These calculated values have been blurred a little, so none is exact

Formula  Symmetry  Case  Method  Remark  Result
alpha-GaN  -  In substituting for Ga next to a H_i interstitial  approximate HSE06  -  fixed-charge binding energy (q = +1) 0.32 eV
4H-SiC  P63mc  Ti on Si's site next to a vacancy of C  approximate HSE06  -  reaction energy gain for Ti_Si(0) + v_C(0) → Ti_Si–v_C(0) 1.54 eV
monoclinic ZrO2  P21/c  Si_Zr-Y_Zr complex  approximate HSE06  the host may rearrange around Si_Zr–Y_Zr(+1)  binding energy of the +1 complex 0.44 eV
diamond  -  Mg on the C sublattice immediately neighbouring Ge substituting for C  approximate HSE06  -  binding energy (positive if they attract) (Ge_C(0) + Mg_C(-1) → Ge_C–Mg_C(-1)) 0.17 eV
β-Si3N4  -  B_Si-C_Si pair  approximate HSE06  some electrons of B_Si–C_Si(-4) may be the host's own; B_Si–C_Si(-4) may not be converged  binding energy (positive if they attract) (B_Si(-1) + C_Si(-3) → B_Si–C_Si(-4)) -1 eV
α-Al2O3  -  1NN complex of Mg substituting for Al with the F_O substitutional defect  approximate HSE06  -  energy gain upon F_O(+1) + Mg_Al(-1) → F_O–Mg_Al(0) 0.82 eV
polar orthorhombic HfO2  -  vacancy on the O site beside Zr substituting for Hf  approximate HSE06  -  complex binding energy for total charge +1 -0.57 eV
beta-Ga2O3  -  carbon in place of one oxygen atom next to lithium substituting for gallium  approximate HSE06  C_O–Li_Ga(0) has rearranged away from the named sites  binding energy (positive if they attract) (between neutral defects) 3.78 eV
α-quartz SiO2  -  1NN complex of Ge at a site normally held by Si with Ge substituting for Si  approximate HSE06  Ge_Si–Ge_Si(-2) has rearranged away from the named sites; some electrons of Ge_Si–Ge_Si(-2) may be the host's own; the host may rearrange around Ge_Si–Ge_Si(-2)  binding energy (positive if they attract) (Ge_Si(-1) + Ge_Si(-1) → Ge_Si–Ge_Si(-2)) 0.41 eV
crystalline InGaZnO4, with Ga and Zn ordered in rows  -  Zn on Ga's site next to Zn on Ga's site  approximate HSE06  -  energy released by the reaction Zn_Ga(-1) + Zn_Ga(-1) → Zn_Ga–Zn_Ga(-2) -0.35 eV
wurtzite AlN  -  nearest-neighbor pair of Y at an Al site and Si in place of one Al atom  approximate HSE06  -  charge-neutral pair binding energy 0.87 eV